ML estimates for known or invented materials (not simulated directly).

[ML-r²SCAN] rock-salt neptunium antimonide: Drude plasma frequency = 1.8 eV
[ML-r²SCAN] LaAu3Zn5 (No. 164): Drude plasma frequency = 5.1 eV
[ML-r²SCAN] CaScAs (P4/nmm): Drude plasma frequency = 2.0 eV
[ML-r²SCAN] Ta5Mo3 (No. 25): Drude plasma frequency = 6.4 eV
[ML-r²SCAN] TeLa2In2 (No. 127): Drude plasma frequency = 2.3 eV
[ML-r²SCAN] Pb2Se (No. 63): Drude plasma frequency = 3.9 eV
[ML-r²SCAN] PtCu5 (Cm): Drude plasma frequency = 6.4 eV
[ML-r²SCAN] MgMo6S8 (No. 72): Drude plasma frequency = 1.3 eV